Rough figures, taken from calculations and perturbed at random

Task: estimate the approximate HSE06 result for a lanthanum dopant on a hafnium site next to a lanthanum dopant on a hafnium site in m-HfO2 (remark: the host may rearrange around La_Hf–La_Hf(+1); a lower state of La_Hf–La_Hf(+1) may be missing; the host may rearrange around La_Hf(+1)).
Answer: binding energy (positive if they attract) (La_Hf(0) + La_Hf(+1) → La_Hf–La_Hf(+1)) 0.99 eV